Predictions of a model fitted to DFT for known or invented materials (not first-principles results)

Compound	Space group	System	Theory	Remark	Result
NiPdO₂	Cmcm, no. 63	(110)-oriented surface	ML-r²SCAN	-	valence band maximum below the vacuum level 5.0 eV
ZnCoAgF₆	P3̄1c, no. 163	-	ML-r²SCAN+U	-	bulk modulus B 63 GPa
UOGe₂	Cmcm, no. 63	(041)-oriented surface	ML-r²SCAN	-	work function φ 3.9 eV
a-Ga₀.₁₆Te₀.₇₉S₀.₀₅	-	-	ML-r²SCAN+rVV10	a learned potential made the glass	ΔE_form -0.1 eV/atom
Zn8Zr7RuN16	P1	-	ML-r²SCANh	-	formation energy per atom -0.9 eV/atom
MoGa2	P63/mmc	-	ML-r²SCAN, quasi-harmonic to first order	-	average linear CTE at 300 K (r2SCAN) 9 ppm/°C
Ba(SeCN)Cl	P2₁/m, no. 11	-	ML-r²SCANh	-	static dielectric constant κ 7
LiYO₂	P2₁/c, no. 14	Li_Y, in the growth that favours it most	ML-r²SCAN with HSE06 band edges	further charges may be stable	energy of defect formation with the Fermi level at the gap centre 0.5 eV
W₃Bi/a-HfO₂ interface, interfacial oxygen 4.5 nm⁻²	-	-	ML-r²SCAN	a learned potential made the glass	unrelaxed work of separation 1.8 J m⁻²
TiRuRh₂	P6̄m2, no. 187	-	ML-r²SCAN	-	predicted band gap E_g 0.0 eV
MgO₂	P3̄m1, no. 164	V_O migration, ion charge: -2, path: the easiest	ML-r²SCAN+U+rVV10 on a learned potential's paths	-	migration barrier 1.3 eV
Ga solute in hcp Co at 550 K	-	-	ML-r²SCAN	-	free energy change per solute atom on segregation from the bulk to grain boundaries -0.2 eV
LaYGaRhO₆	P1̄, no. 2	-	ML-HSE06	-	optical permittivity ε_opt 5.0
FeP2N3	P3112	-	ML-r²SCAN	-	bulk modulus B 180 GPa
RbNaCu₂I₄	I222, no. 23	-	ML-r²SCAN+rVV10	-	formation energy per atom -0.8 eV/atom
AgCuMgSiS4	Pc	-	ML-HSE06	-	predicted band gap E_g 3.1 eV
Fd-3m Mg2GeO4(110) on F-43m NbRuSb(110)	-	-	ML-r²SCAN+rVV10	this method failed a lab check	work of separation per unit area 2.4 J m⁻²
Sn(101) [I4₁/amd]/GaGeTe(0001) [R3̄m] interface	-	-	ML-r²SCAN+rVV10	this method failed a lab check	work of separation per unit area 0.3 J m⁻²
Zr₃TiCu₄O₁₂	R3m, no. 160	-	ML-HSE06	without LO-TO splitting	highest Γ-point phonon frequency 783 cm⁻¹
I solute in hcp Co at 650 K	-	-	ML-r²SCAN	-	free energy change per solute atom on segregation from the bulk to grain boundaries -1.1 eV
junction between GaAs and In₀.₁₈₇₅Al₀.₈₁₂₅As₀.₅₆₂₅P₀.₄₃₇₅, strained to GaAs (001)	-	-	ML-HSE06 + SOC	this method failed a lab check	conduction band lineup (In₀.₁₈₇₅Al₀.₈₁₂₅As₀.₅₆₂₅P₀.₄₃₇₅ measured from GaAs) 0.1 eV
Pm-3m Sr3BiN(100) on Pm-3m KZnF3(110)	-	-	ML-r²SCAN+rVV10 with HSE06 band edges	-	valence band lineup (Sr₃BiN measured from KZnF₃) 5.3 eV
junction between In₀.₃₁₂₅Ga₀.₆₈₇₅As₀.₀₆₂₅Sb₀.₉₃₇₅ and InAs₁₋ₓPₓ (x = 0.6875), strained to InP (110)	-	-	ML-HSE06 + SOC	this method failed a lab check	conduction band lineup (InAs₀.₃₁₂₅P₀.₆₈₇₅ measured from In₀.₃₁₂₅Ga₀.₆₈₇₅As₀.₀₆₂₅Sb₀.₉₃₇₅) -0.3 eV
Li₃GaSiSe₅	Pna2₁, no. 33	-	ML-HSE06	-	predicted band gap E_g 3.4 eV